At the ML-r2SCAN+rVV10 level, ZrNi3Se5 (space group P3m1) shows a magnetisation μ0M of 0.005 T.